# Surrogate-model predictions for possibly hypothetical materials

When NiTe2Br (space group C2/m) is calculated with ML-r2SCAN+rVV10, the R(650 nm) is 53.4 %.